monolayer ZrSe2 on Pt3Sn(111); ML-r2SCAN+rVV10; work per unit area to rigidly separate the interface 0.99 J m⁻²
La2ReSb4 (lanthanum rhenium antimonide) (P-4m2), (001) facet; ML-r2SCAN+rVV10; work function 4.67 eV
PdBi2 on 4H-SiC(000-1); ML-r2SCAN meta-GGA; interface energy 1.37 J m⁻²
K2N2O4·H2O (C2/c); ML-r2SCAN meta-GGA; CBM effective mass 9.1 m0
glassy Al23B10Ni57Ti10; ML-r2SCAN meta-GGA (remark: a learned potential made the glass); energy of formation ΔE_f -0.37 eV per atom
Hf3Sc6SiPt6 (R3); ML-r2SCAN meta-GGA; G 42.1 GPa
InGaAs (25% In)/GaAsP (37.5% P) heterostructure (substrate: InP(001)); ML-HSE06 + SOC (remark: this method failed a lab check); valence band lineup (first layer measured from the second layer) -0.02 eV
P4/mmm MnPt (110) on a C2/c NdNbO4 (010) substrate; ML-r2SCAN+rVV10 with HSE06 band edges (remark: this method failed a lab check; 4f levels left out); n-type Schottky barrier height 0.94 eV